ML estimates for materials that may not exist (not calculations).

Calculations on the AlAs0.75P0.25/In0.5Ga0.5As0.9375P0.0625 heterojunction (substrate: GaAs(001)) with ML-HSE06+SOC (remark: this method failed a lab check) yield an electron barrier from the first layer into the second of -0.31 eV.
Calculations on KRh2 in Fd-3m with ML-r2SCAN yield an estimated band gap of 0.00 eV.
Calculations on PbTiO3/SrHf0.25Sn0.75O3 on NaNbO3(001) with an ML model of a dielectric-dependent hybrid+SOC (remark: this method failed a lab check) yield an electron barrier from the first layer into the second of 1.58 eV.
With ML-r2SCAN, we obtain for Sr2ZnTeO6 in P2_1/c, no. 14 a bulk modulus of 137 GPa.
Calculations on Fe on Ta's site in ScTaO4 in Pnc2 with ML-DD-RSH-CAM (remark: further charges may be stable) yield a transition level above valence band (0/-1) of 1.83 eV.
With ML-HSE06, we obtain for Hf5Ge2Sb2 in I422, no. 97 an estimated band gap of 0.00 eV.
Calculations on amorphous Si–Se (8 at.% Si and 92 at.% Se) with ML-r2SCAN (remark: a learned potential made the glass) yield a static dielectric constant of 7.48.
With an ML model of a dielectric-dependent hybrid+SOC, we obtain for the PbZr0.5Ti0.5O3/Ba0.5Pb0.5SnO3 heterojunction (substrate: La0.5Y0.5ScO3(001)) (remark: this method failed a lab check) a hole barrier from the first layer into the second of 0.90 eV.
Calculations on Al2SnTe in I-42d with ML-evGW0 yield an estimated band gap of 1.74 eV.
Calculations on Ca2GaAs(FeO3)4 in P-1 with ML-r2SCAN yield a bulk modulus of 141 GPa.
Calculations on the (312) surface of Hf2AgSi4 in Cmcm, no. 63 with ML-r2SCAN yield a work function of 4.47 eV.
With ML-r2SCAN, we obtain for the (100) surface of MnNi4Be2Ga in P4/nmm, no. 129 a work function of 4.66 eV.
With ML-r²SCAN+rVV10, we obtain for amorphous Si62S38 oxynitride with 69% N (remark: a learned potential made the glass) a density of 3.19 g/cm³.
Calculations on the (013) surface of Ca3Nb2OF14 in P-1, no. 2 (from the bulk band edges) with ML-HSE06 yield an ionization potential of 10.08 eV.
With an ML model of a dielectric-dependent hybrid+SOC, we obtain for Ba0.5Pb0.5TiO3/NaNbO3 on SrTiO3(001) (remark: this method failed a lab check) an electron barrier from the first layer into the second of -0.15 eV.
Calculations on SrPdSi3 in I4mm, no. 107 with ML-PBEsol+SOC yield a resistivity at 300 K of 21.7 μΩ cm.